Properties predicted by machine learning for materials that may not exist

| Crystal | Space group | System | Method | Remark | Result |
|---|---|---|---|---|---|
| SnSb2Te4(0001) (R-3m) grown on NbTe4(110) (P4/mcc) | - | - | ML-r2SCAN+rVV10 | this method failed a lab check | ideal work of separation 0.37 J/m2 |
| Sc3ON2 | C2/m | - | ML-DFT (r2SCAN) | - | estimated band-gap energy 0.00 eV |
| La3YN4 | I-43m | - | ML-DFT (r2SCAN) | - | heat of formation -1.59 eV/atom |
| film of La2Ni3 on In2AsP(001) | - | - | ML-r2SCAN with HSE06 band edges | this method failed a lab check | Φ_Bn -0.35 eV |
| SnCuNi4 | C2/m | - | ML-DFT (r2SCAN) | - | plasma frequency ω_p 5.00 eV |
| CdMgSe (Cd fraction 0.8125)/GaSb, strained to CdS0.6875Se0.3125 (001) | - | - | ML-HSE06+SOC | this method failed a lab check | barrier height for holes going from Cd0.8125Mg0.1875Se to GaSb -1.68 eV |
| Ba26RbSe26F(21-1) | Cm | - | ML-DFT (r2SCAN) | - | surface energy per unit area 0.39 J/m2 |
| HfY4N5 | P-3m1 | - | ML-DFT (r2SCAN) | - | shear modulus G 138 GPa |
| TbLiSe2 | F-43m | neutral vacant selenium site, Se-rich | ML-r2SCAN+rVV10 | - | ΔE_f 4.76 eV |
| Pd3Bi4CO14(123) | P4_2/m | - | ML-r2SCAN+rVV10 | - | IP 6.06 eV |
| P63/mmc Sr(10-10) on P-3m1 Mg3Sb2(01-11), fit 2 | - | - | ML-r2SCAN+rVV10 | this method failed a lab check | ideal work of separation 0.99 J/m2 |
| PdAgSn2 | P-3m1 | (0001) surface | ML-DFT (r2SCAN) | - | r²SCAN adsorption energy of C 4.41 eV |